formula  space group  theory  remark  result
Pm-3m NdCd(110) on P42/mnm SnO2(110)  -  ML-r2SCAN+rVV10 with HSE06 band edges  this method failed a lab check; 4f levels left out  electron barrier -0.57 eV
Zr$_{2}$Cu$_{2}$Ag  P4/mbm  ML-r²SCAN  -  plasma frequency 3.23 eV